# Estimates from a network trained on simulations for known or invented materials

Within ML-r2SCAN, SrNb2O6 [P1] (at T = 300 K) is found to have a lattice thermal conductivity of a polycrystal with 100 nm grains of 2.48 W/mK.

Ag2PtF6 [P-3m1] (at 300 K) was studied in ML-r2SCAN, where its lattice thermal conductivity of a polycrystal with 100 nm grains equals 0.96 W/mK.

IrOF [R3m] (at T = 300 K) was studied in ML-r2SCAN+rVV10, where its lattice thermal conductivity of a polycrystal with 100 nm grains equals 25.9 W/mK.

Within ML-r2SCAN+U, Sr2CeZrO6 [Fm-3m] (at T = 300 K) is found to have a lattice thermal conductivity of a polycrystal with 100 nm grains of 2.19 W/mK.

K2Pd3O4 [Immm] (at T = 300 K) was studied in ML-r2SCAN, where its lattice thermal conductivity of a polycrystal with 100 nm grains equals 5.7 W/mK.

Within ML-r2SCAN, PdSeBr4 [C2/c] (at 300 K) is found to have a lattice thermal conductivity of a polycrystal with 100 nm grains of 0.57 W/mK.

Y4N2Te2S [C2/m] (at T = 300 K) was studied in ML-r2SCAN, where its lattice thermal conductivity of a polycrystal with 100 nm grains equals 3.25 W/mK.

Within ML-r2SCAN+rVV10, CuAsS2 [Pnma] (at T = 300 K) is found to have a lattice thermal conductivity of a polycrystal with 100 nm grains of 1.83 W/mK.

Sm3Nb2Tl3S14 [P2_1/c] (at T = 300 K) was studied in ML-r2SCAN+rVV10, where its lattice thermal conductivity of a polycrystal with 100 nm grains equals 0.49 W/mK.

KYAs2O7 [P2_1] (at T = 300 K) was studied in ML-r2SCAN, where its lattice thermal conductivity of a polycrystal with 100 nm grains equals 0.75 W/mK.

Cs2AgVS4 [Fddd] (at T = 300 K) was studied in ML-r2SCAN+rVV10, where its lattice thermal conductivity of a polycrystal with 100 nm grains equals 0.425 W/mK.

Within ML-r2SCAN+U, Sr2NiTeO6 [P2_1/c] (at T = 300 K) is found to have a lattice thermal conductivity of a polycrystal with 100 nm grains of 2.18 W/mK.